Machine-learning estimates, not calculations

ML-estimated HSE06 gives Sr on Hf's site next to W on Hf's site in HfO2 (space group Pca21) (remark: shallow levels aren't counted) a (0/−) charge transition level above the VBM of 3.42 eV.